{"formula": "Hg3BiAsS3", "sg": "P2_1/c, no. 14", "xc": "ML-HSE06 hybrid DFT", "predicted energy gap [eV]": 1.5}
{"formula": "P63/mmc Mg(0001) on P21/c Bi2O3(010)", "xc": "ML-r2SCAN+rVV10", "remark": "this method failed a lab check", "W_sep [J/m^2]": 1.2}
{"formula": "Zr2CBi", "sg": "R-3m", "xc": "ML-r2SCAN meta-GGA", "unscreened plasma frequency ωp from the r²SCAN functional [eV]": 5.4}
{"formula": "YOF(0001)/Na2Te(111)", "xc": "ML-r2SCAN+rVV10 with HSE06 band edges", "VBM of YOF relative to Na2Te [eV]": -3.1}